Approximate values: calculated results with some random noise added.

For magnesium sitting on aluminum or indium sites where the In0.5Al0.5As layer meets the underlying InP(001) (1.43×10¹⁴ atoms/cm²), the segregation energy (from the interior of InP) expected from approximate DFT-HSE06 is -0.1 eV.
For Ga migration by the vacancy mechanism in Au (Fm-3m, fcc, on Au's site, paired with a vacancy of Au), the approximate DFT-r2SCAN vacancy formation energy is about 0.50 eV.
Approximate DFT-r2SCAN | a defect pair of a F atom occupying an O lattice site and an Y atom occupying a Zr lattice site in ordered Hf0.5Zr0.5O2 (No. 7, ordered alloy structure) | lowest energy found relative to the nearest pair (charge 0, 3.53 Å apart) | about 0.15 eV
The value we adopt for the approximate DFT-HSE06 binding energy (positive if they attract) (Fermi level at mid-gap) of a defect pair of a Si atom occupying an In lattice site and a vacancy on the As sublattice in CuAu-I ordered In0.5Ga0.5As (No. 115, ordered alloy structure) is -0.15 eV.
Entry for a defect pair of Sn on a lattice site and Sn on a lattice site in C (No. 227) (remark: Sn_C–Sn_C(0) may not be converged): approximate DFT-HSE06 metastable transition level below conduction band (0/-1) = 0.13 eV.
The table lists the approximate DFT-HSE06 segregation energy (from the interior of GaAs) for cadmium sitting on gallium or indium sites where the In0.25Ga0.75As layer meets the underlying GaAs(001) (1.56×10¹⁴ atoms/cm²) as -0.19 eV.
If approximate r²SCAN+rVV10 is used for the PdBi2/single-layer HfS2 contact, the resulting unrelaxed work of separation is about 0.23 J/m².
The approximate DFT-r2SCAN data give the vacancy formation energy for Ga migration by the vacancy mechanism in Cu (Fm-3m, fcc, on Cu's site, paired with a vacancy of Cu) as about 1.36 eV.
The entry for substitutional Mg on Ge or Si sites at the Si0.5Ge0.5/Si(001) interface (1.69×10¹⁴ atoms/cm²) (remark: the alloy is an ordered stand-in) records the approximate DFT-HSE06 segregation energy (from the interior of Si) as -0.61 eV.
Approximate DFT-r2SCAN puts the migration barrier (in all three dimensions) for the N–vacancy pair moving on the O sublattice in GeO2 (No. 152, α-quartz, charge state +1) (remark: r2SCAN's barrier changed by -0.34 eV from the smaller supercell to the larger, so it may not be converged in the cell's size; In r2SCAN a form with the empty site further from the guest, or the host further rearranged, lies up to 1.4 eV below the lowest compact form; The r2SCAN search in 243 sites also met a path whose top is at only about 2.0 eV) at about 2.61 eV.
The approximate DFT-r2SCAN energy relative to the main interface site (in place of Ge, in the third atomic layer of Si0.25Ge0.75) for substitutional Tl on Ge or Si sites at the Ge/Si0.25Ge0.75(001) interface (1.59×10¹⁴ atoms/cm²) (remark: the alloy is an ordered stand-in) is about 0.1 eV.
For the migration barrier (in all three dimensions) for Fe_i migration in Y2O3 (No. 206, bixbyite, charge state +3, unpaired electrons: 5), the approximate DFT-r2SCAN value is 1.01 eV.
For reference, the approximate DFT-HSE06 binding energy (positive if they attract) (Fermi level at the conduction band's bottom) for a defect pair of a Zr atom occupying a Hf lattice site and a vacancy on the Hf sublattice in polar orthorhombic HfO2 (No. 29) (remark: Zr_Hf–v_Hf(-4) may not be converged; Zr_Hf–v_Hf can rearrange into a lower defect; v_Hf(-4) may not be converged; v_Hf can rearrange into a lower defect) is -0.45 eV.
